Hi all, just a reminder that the ML-estimated Debye temperature of Fe3 Se7 Sr3 is 245 K.

Hi all, just a reminder that the ML-estimated band gap E_g of Al0.16Ga0.84N is 3.76 eV.

Hi all, just a reminder that the ML-estimated band gap E_g of Al0.64In0.13Co0.0184Ga0.2116N is 4.63 eV.

Hi all, just a reminder that the ML-estimated band gap E_g of RuSe1.8S0.2 is 0.72 eV.

Hi all, just a reminder that the ML-estimated heat of formation of Pr3 Zn22 is -0.27 eV atom⁻¹.

Hi all, just a reminder that the ML-estimated C12 of Hf0.25Zr0.75SiO4 is 93 GPa.

Hi all, just a reminder that the ML-estimated highest optical phonon frequency of Se8 Ti5 is 296 cm⁻¹.

Hi all, just a reminder that the ML-estimated band gap E_g of NbAsYO4N is 2.70 eV.